* Ca0.5Pb0.5Zr0.75Hf0.25O3–La0.5Y0.5ScO3 heterointerface (substrate: AgNbO3(001)): an ML model of a dielectric-dependent hybrid + SOC (remark: this method failed a lab check) valence band offset Ev(Ca0.5Pb0.5Zr0.75Hf0.25O3) − Ev(La0.5Y0.5ScO3) 1.07 eV
* β-AlIn0.5Ga0.5O3–β-Al1.25In0.25Ga0.5O3 heterointerface (substrate: β-Al0.25In0.5Ga1.25O3(010)): an ML model of a dielectric-dependent hybrid + SOC (remark: this method failed a lab check) valence band offset Ev(β-AlIn0.5Ga0.5O3) − Ev(β-Al1.25In0.25Ga0.5O3) 0.05 eV
* K0.5Na0.5TaO3–LaAl0.5Sc0.5O3 heterointerface (substrate: LaScO3(001)): an ML model of a dielectric-dependent hybrid + SOC (remark: this method failed a lab check) valence band offset Ev(K0.5Na0.5TaO3) − Ev(LaAl0.5Sc0.5O3) 0.05 eV
* Ba0.5Pb0.5Hf0.75Ti0.25O3–BaHf0.75Sn0.25O3 heterointerface (substrate: SrTiO3(001)): an ML model of a dielectric-dependent hybrid + SOC (remark: this method failed a lab check) valence band offset Ev(Ba0.5Pb0.5Hf0.75Ti0.25O3) − Ev(BaHf0.75Sn0.25O3) 1.15 eV
* K0.5Ag0.5NbO3/LaAl0.5Sc0.5O3 on SrTiO3(001): an ML model of a dielectric-dependent hybrid + SOC (remark: this method failed a lab check) valence band offset Ev(K0.5Ag0.5NbO3) − Ev(LaAl0.5Sc0.5O3) 0.60 eV
* LaAl0.25In0.75O3–Ba0.5Sr0.5TiO3 heterointerface (substrate: K0.5Ag0.5NbO3(001)): an ML model of a dielectric-dependent hybrid + SOC (remark: this method failed a lab check) valence band offset Ev(LaAl0.25In0.75O3) − Ev(Ba0.5Sr0.5TiO3) -0.10 eV
* SrHfO3–KTaO3 heterointerface (substrate: SrHfO3(001)): an ML model of a dielectric-dependent hybrid + SOC (remark: this method failed a lab check) valence band offset Ev(SrHfO3) − Ev(KTaO3) -0.52 eV
* β-Al1.5Ga0.5O3–β-Al1.25Ga0.75O3 heterointerface (substrate: β-Ga2O3(001)): an ML model of a dielectric-dependent hybrid + SOC (remark: this method failed a lab check) valence band offset Ev(β-Al1.5Ga0.5O3) − Ev(β-Al1.25Ga0.75O3) -0.08 eV
* Sr0.5Pb0.5Zr0.5Hf0.5O3–LaAl0.5Sc0.5O3 heterointerface (substrate: NaSbO3(001)): an ML model of a dielectric-dependent hybrid + SOC (remark: this method failed a lab check) valence band offset Ev(Sr0.5Pb0.5Zr0.5Hf0.5O3) − Ev(LaAl0.5Sc0.5O3) 1.01 eV
* KTa0.75Nb0.25O3/PbTi0.75Ge0.25O3 on SrTiO3(001): an ML model of a dielectric-dependent hybrid + SOC (remark: this method failed a lab check) valence band offset Ev(KTa0.75Nb0.25O3) − Ev(PbTi0.75Ge0.25O3) -1.25 eV
* KNbO3/CaSn0.75Ge0.25O3 on LaAlO3(001): an ML model of a dielectric-dependent hybrid + SOC (remark: this method failed a lab check) valence band offset Ev(KNbO3) − Ev(CaSn0.75Ge0.25O3) 0.58 eV
* La0.5Bi0.5AlO3–SrTiO3 heterointerface (substrate: GdScO3(001)): an ML model of a dielectric-dependent hybrid + SOC (remark: this method failed a lab check) valence band offset Ev(La0.5Bi0.5AlO3) − Ev(SrTiO3) -0.08 eV